Machine-learning estimates, not calculations

compound & functional & remark & work of separation [J/m²] \\
\hline
cubic V$_{3}$Sn (100) on top of rhombohedral Al$_{4}$C$_{3}$ (0001) & estimated r2SCAN+rVV10 & this method failed a lab check: work of separation & 1.89 \\
P21/m HfSe3(001) on P42/nmc HfO2(100) & estimated r2SCAN+rVV10 & - & 0.68 \\
R-3c Al6Ge5(10-11) on Pnnm FeP2(001) & estimated r2SCAN+rVV10 & - & 2.33 \\
orthorhombic Zr$_{3}$AlN (010) on top of cubic CsHgF$_{3}$ (110) & estimated r2SCAN+rVV10 & this method failed a lab check: work of separation & 3.73 \\